Estimated by a model fitted to DFT

1. 4H-carborundum, diffusion of interstitial S, charge state +1: surrogate r²SCAN migration barrier 1.95 eV
2. ZrO2 (P42/nmc), Cr migration by the interstitial mechanism, tetragonal, charge 0: ML-predicted r²SCAN migration barrier 1.84 eV
3. WS2 (P63/mmc), Mo migration by the interstitial mechanism, bulk 2H, charge +3: ML-predicted r²SCAN migration barrier 1.55 eV
4. θ-aluminum(III) oxide, diffusion of interstitial Br, charge state +3: ML-predicted r²SCAN migration barrier 0.94 eV
5. gallium monophosphide, diffusion of the As_P-V_P complex, charge state -1: ML-predicted HSE06 migration barrier 2.8 eV
6. GeO2 (P42/mnm), C migration by the vacancy mechanism, rutile, on O's site, paired with a vacancy of O, charge 0: estimated r²SCAN migration barrier 2.63 eV
7. elemental silicon, diffusion of the Pd_Si-V_Si complex, charge state +2: ML-r²SCAN migration barrier 1.51 eV
8. zircon-type ZrSiO4, diffusion of interstitial Sn, charge state +2: estimated r²SCAN migration barrier 0.77 eV
9. zinc telluride, diffusion of the Hf_Zn-V_Zn complex, charge state -1: surrogate r²SCAN migration barrier 1.55 eV
10. CdTe (F-43m), Nb migration by the interstitial mechanism, zinc-blende, charge +2: surrogate r²SCAN migration barrier 1.15 eV
11. orthorhombic yttrium(III) fluoride, diffusion of interstitial N, charge state -1: surrogate r²SCAN migration barrier 0.81 eV
12. tetragonal strontium titanium trioxide, diffusion of interstitial Ni, charge state +2: ML-estimated r²SCAN migration barrier 2.03 eV
13. cuprite red copper oxide, diffusion of interstitial Hf, charge state +4: ML-HSE06 migration barrier 1.11 eV
14. monoclinic hafnium(IV) oxide, diffusion of the Ni_Hf-V_Hf complex, charge state +2: estimated r²SCAN migration barrier 3.12 eV
15. wurtzite beryllium monoxide, diffusion of the C_O-V_O complex, charge state -2: surrogate r²SCAN migration barrier 5.17 eV
16. germanium, diffusion of interstitial Mn, charge state +1: estimated r²SCAN migration barrier 0.38 eV
17. diamond-cubic carbon, diffusion of interstitial O, charge state -2: surrogate r²SCAN migration barrier 2.47 eV
18. gallium mononitride, diffusion of interstitial Mn, charge state 0: estimated HSE06 migration barrier 0.92 eV
19. titanium(III) nitride, diffusion of the Be_Ti-V_Ti complex: surrogate r²SCAN migration barrier 3.06 eV
20. tetragonal tin(II) oxide, diffusion of the Br_O-V_O complex, charge state +1: surrogate r²SCAN migration barrier 1.83 eV
21. bulk 2H-tungsten(IV) selenide, diffusion of interstitial Ru, charge state +1: ML-predicted r²SCAN migration barrier 1.32 eV
22. gallium(III) antimonide, diffusion of interstitial Pt, charge state +2: estimated r²SCAN migration barrier 0.88 eV
23. Sc2O3 (Ia-3), Sb migration by the interstitial mechanism, bixbyite, charge +5: ML-predicted r²SCAN migration barrier 2.5 eV
24. ordered zinc-blende InGaAs2, diffusion of interstitial Pt, charge state +2: estimated r²SCAN migration barrier 0.78 eV